- CaIn/amorphous ZrO2 gate stack: ML-DFT (r2SCAN) (remark: a learned potential made the glass) rigid work of separation 2.73 J m⁻²
- crystalline PtNbN2/amorphous HfO2 gate stack: ML-DFT (r2SCAN) (remark: a learned potential made the glass) rigid work of separation 2.06 J m⁻²
- CrHf/amorphous HfO2 gate stack: ML-DFT (r2SCAN) (remark: a learned potential made the glass) rigid work of separation 3.68 J m⁻²
- largely disordered SrTa/amorphous ZrO2 gate stack, with 4.5 interfacial O atoms per nm²: ML-DFT (r2SCAN) (remark: a learned potential made the glass) rigid work of separation 3.58 J m⁻²